Approximate values from a learned model for materials that may not exist (not calculations)

Within ML-r2SCAN+rVV10, amorphous Se33As18Si24Te25 (remark: a learned potential made the glass) is found to have a formation energy E_f of -0.13 eV per atom.

Within ML-r2SCAN+rVV10, amorphous Ge₁₂As₃₃Te₅₅ (at.%) (remark: a learned potential made the glass) is found to have a formation energy E_f of 0.10 eV per atom.

Co₇₆Fe₁₁P₁₃ glass (at.%) was studied in ML-DFT (r2SCAN) (remark: a learned potential made the glass), where its formation energy E_f equals -0.04 eV per atom.

Cu₅₉Ti₄₁ glass (at.%) was studied in ML-DFT (r2SCAN) (remark: a learned potential made the glass), where its formation energy E_f equals 0.01 eV per atom.